formula  space group  functional  Im ε_inter at ħω = 1.25 eV
ZrCuIn  P6_3mc  ML-DFT (r2SCAN)  29
ZrIn6Ga  P4/mmm  ML-DFT (r2SCAN)  58
YCoNiC2  I-4m2  ML-DFT (r2SCAN)  18
SrMgBNi2  Imm2  ML-DFT (r2SCAN)  21
Ti3Mo2Ga  Cmmm  ML-DFT (r2SCAN)  35
NdAgAs2  P4/nmm  ML-r2SCAN+rVV10  10
Y2NiCuZn6  Fm-3m  ML-DFT (r2SCAN)  28
Sc9Al2Sn4PdRh2  Cmmm  ML-DFT (r2SCAN)  26
Sr2Au4InAl3  P-4m2  ML-DFT (r2SCAN)  27
Y8Al3Zn9Ir4  P2/m  ML-DFT (r2SCAN)  31
Ti4V3Mo4  C2/m  ML-DFT (r2SCAN)  41
Zr2BiSe6  P-3  ML-r2SCAN+rVV10  5.5
NdCuIn4  Cmcm  ML-DFT (r2SCAN)  44
Ni2PdGe2  P4/mbm  ML-DFT (r2SCAN)  29
Mg3V2Ga18  Pmm2  ML-DFT (r2SCAN)  59
SbAs3Rh2  C2/m  ML-DFT (r2SCAN)  21
W4SiP  P4/mcc  ML-DFT (r2SCAN)  30
Hf3NiCu2Zn3  P-62m  ML-DFT (r2SCAN)  21
HfTa5Pt3  R-3m  ML-DFT (r2SCAN)  38
Lu3ScCoNi3B13  Pbam  ML-DFT (r2SCAN)  22
Tb4HfAl15  R-3m  ML-DFT (r2SCAN)  33
Al2Ag3As8RhAu6Se4  P4/mmm  ML-r2SCAN+rVV10  21
Ba4Ru3O10  Cmce  ML-DFT (r2SCAN)  3.7
TiPdIn2  Cmcm  ML-DFT (r2SCAN)  31